{"formula": "hexagonal Lu₄O₅", "sg": "P6₃/mmc", "xc": "ML-DFT (r2SCAN)", "formation energy [eV atom⁻¹]": -3.47}
{"formula": "rhombohedral HoPu₃Tc₄B₁₆", "sg": "R3m", "xc": "ML-DFT (r2SCAN)", "formation energy [eV atom⁻¹]": -0.62}
{"formula": "tetragonal Ti₃Cu₅Ru₂", "sg": "P4/mmm", "case": "(221) surface", "xc": "ML-DFT (r2SCAN)", "workfunction [eV]": 4.31}
{"formula": "Au3Cu on Si(111)", "xc": "ML-DFT (r2SCAN)", "specific interfacial energy [J/m2]": 0.44}
{"formula": "InGa2P3", "sg": "Imm2", "xc": "ML-HSE06 with spin-orbit coupling where it matters, over all directions", "CBM effective mass [m₀]": 0.211}
{"formula": "orthorhombic W₂C (010)/cubic Ge (100) stack, lattice match 2", "xc": "ML-r²SCAN+rVV10", "remark": "this method failed a lab check", "work of separation W_sep [J/m2]": 3.23}
{"formula": "orthorhombic InPO₄ (010)/orthorhombic Si₂CN₄ (100) heterojunction, lattice match 2", "xc": "ML-r²SCAN+rVV10 with HSE06 band edges", "valence band discontinuity ΔEv (positive if higher in InPO₄) [eV]": -1.25}
{"formula": "monoclinic Ba₂SiTe₄", "sg": "P2₁/m", "case": "(111) surface", "xc": "ML-r²SCAN+rVV10", "ionization potential (IP) [eV]": 4.46}